Surrogate-model predictions

P63/mmc C(0001) on Pnma MoGe2(101) was studied in surrogate r²SCAN+rVV10, where its ideal work of separation equals 0.61 J m⁻².
MnIr(101) covered by HfRu(110) was studied in surrogate r²SCAN+rVV10, where its ideal work of separation equals 4.38 J m⁻².
TiNiSn(110) covered by Na₂Se(110) was studied in surrogate r²SCAN+rVV10, where its ideal work of separation equals 1.09 J m⁻².
ScNiSb(110) covered by MgSc₂S₄(110) was studied in surrogate r²SCAN+rVV10, where its ideal work of separation equals 1.61 J m⁻².
Within surrogate r²SCAN+rVV10, ZrS₃(001) covered by Mo₃Ge(100) (remark: this method failed a lab check: work of separation) is found to have an ideal work of separation of 2.07 J m⁻².
HfH₂(101) covered by Mo₃B₂(100) was studied in surrogate r²SCAN+rVV10, where its ideal work of separation equals 3.48 J m⁻².
tetragonal YSi₂(101) covered by Hf₃Si₂(111) was studied in surrogate r²SCAN+rVV10, where its ideal work of separation equals 3.3 J m⁻².
Gd₂BiO₂(001) covered by Pd₂B(010) was studied in surrogate r²SCAN+rVV10, where its ideal work of separation equals 2.66 J m⁻².
Within surrogate r²SCAN+rVV10, Si(100) covered by PtP₂(110) is found to have an ideal work of separation of 2.38 J m⁻².
Within surrogate r²SCAN+rVV10, Li(110) covered by fcc Co(100) is found to have an ideal work of separation of 2.14 J m⁻².
LiBr(100) covered by perovskite CaSnO₃(100) was studied in surrogate r²SCAN+rVV10, where its ideal work of separation equals 0.62 J m⁻².
Within surrogate r²SCAN+rVV10, Zr(0001) covered by ThSe(100) is found to have an ideal work of separation of 2.06 J m⁻².
Pmn21 WTe2(001) on Cmc21 Si2N2O(100) was studied in surrogate r²SCAN+rVV10 (remark: this method failed a lab check: work of separation), where its ideal work of separation equals 0.35 J m⁻².
MgAl₂Se₄(0001) covered by GeS₂(001) was studied in surrogate r²SCAN+rVV10, where its ideal work of separation equals 0.21 J m⁻².
Ti₃SiC₂(0001) covered by YPt₂(110) was studied in surrogate r²SCAN+rVV10, where its ideal work of separation equals 4.36 J m⁻².
LiBr(100) covered by TbAs(100) was studied in surrogate r²SCAN+rVV10 (remark: this method failed a lab check: work of separation), where its ideal work of separation equals 0.37 J m⁻².